Crystal  Method  Remark  Unrelaxed Wad [J/m2]
Ru3Ir/HfO2 gate stack  ML-DFT-r2SCAN  a learned potential made the glass  2.1
crystalline Hf3Fe/HfO2 gate stack  ML-DFT-r2SCAN  a learned potential made the glass  4.0
NbRe/HfSiO4 gate stack  ML-DFT-r2SCAN  a learned potential made the glass  2.1
crystalline AlV/ZrO2 gate stack, with 4.5 interfacial O atoms per nm²  ML-DFT-r2SCAN  a learned potential made the glass  2.8
Au3Ga/HfO2 gate stack, with 2 interfacial O atoms per nm²  ML-DFT-r2SCAN  a learned potential made the glass  2.3
BaOs/Al2O3 gate stack, with 7 interfacial O atoms per nm²  ML-DFT-r2SCAN  a learned potential made the glass  2.0
crystalline Nb3NiN4 on amorphous ZrO2  ML-DFT-r2SCAN  a learned potential made the glass  2.1
Lu3Ga on amorphous ZrO2  ML-DFT-r2SCAN  a learned potential made the glass  4.6
FeLu on amorphous ZrO2  ML-DFT-r2SCAN  a learned potential made the glass  3.7
crystalline Ti3Nb on amorphous Al2O3 with 2 O/nm² between them  ML-DFT-r2SCAN  a learned potential made the glass  3.6
crystalline Nb3YN4 on amorphous HfSiO4  ML-DFT-r2SCAN  a learned potential made the glass  1.4
Ta3Ni/Al2O3 gate stack  ML-DFT-r2SCAN  a learned potential made the glass  2.8